Machine-learning estimates, not calculations

According to surrogate r²SCAN+rVV10, the R-3m BaNiF₆ (11-20)/F-43m BeSe (110) interface has a work of interfacial separation of 0.68 J/m2.

According to surrogate r²SCAN+rVV10, Fm-3m Au(111) on F-43m CuI(111)B (remark: this method failed a lab check: work of separation) has a work of interfacial separation of 0.63 J/m2.

At the surrogate r²SCAN+rVV10 level, the P4/mmm TiAl (001)/I4/m Ba₂CaWO₆ (110) interface (remark: this method failed a lab check: work of separation) shows a work of interfacial separation of 2.63 J/m2.

At the surrogate r²SCAN+rVV10 level, Pt₃Sn (111)/Sc-terminated ScB₂ (0001) (remark: this method has passed no lab check, and failed one on pairs that react) shows a work of separation (WoS) of 4.34 J/m2.

According to surrogate r²SCAN+rVV10, the P-4m2 InGaAs₂ (100) [zincblende (110)]/P2₁/c Ca₃WO₆ (10-1) interface has a work of interfacial separation of 1.11 J/m2.

At the surrogate r²SCAN+rVV10 level, Pm-3m SrTiO3(110) on P213 ZrOS(110) shows a work of interfacial separation of 1.65 J/m2.

According to surrogate r²SCAN+rVV10, the Pm-3m TmAu (110)/P4/mbm Mo₃B₂ (201) interface has a work of interfacial separation of 3.29 J/m2.

At the surrogate r²SCAN+rVV10 level, Al (111)/TaN-terminated ε-TaN-structured TaN (11−21) (remark: this method has passed no lab check, and failed one on pairs that react) shows a work of separation (WoS) of 2.5 J/m2.

At the surrogate r²SCAN+rVV10 level, the I4₁/amd WB (112)/F-43m ScAuSn (100) interface (remark: this method failed a lab check: work of separation) shows a work of interfacial separation of 2.57 J/m2.

At the surrogate r²SCAN+rVV10 level, Fddd TiSi2(010) on Pm-3m MgPd(110) shows a work of interfacial separation of 2.42 J/m2.

According to surrogate r²SCAN+rVV10, R-3m B6P(0001) on Fm-3m GeTe(100) has a work of interfacial separation of 2.25 J/m2.

According to surrogate r²SCAN+rVV10, the Pm-3m VTc (110)/Pm-3n Nb₃Te (111) interface has a work of interfacial separation of 3.97 J/m2.

At the surrogate r²SCAN+rVV10 level, the Pmc2₁ ScAlN₂ (010) [wurtzite (10-10)]/Fm-3m CaF₂ (111) interface shows a work of interfacial separation of 1.03 J/m2.

At the surrogate r²SCAN+rVV10 level, Ta (110)/SrO (001) (remark: this method failed a lab check: a work of adhesion's change between two substrates) shows a work of separation (WoS) of 1.29 J/m2.

According to surrogate r²SCAN+rVV10, the P-6m2 LiPd (10-11)/Pm-3m Fe₄N (110) interface has a work of interfacial separation of 2.49 J/m2.

At the surrogate r²SCAN+rVV10 level, Re (0001)/W₂B (101) (remark: this method has passed no lab check, and failed one on pairs that react) shows a work of separation (WoS) of 5.49 J/m2.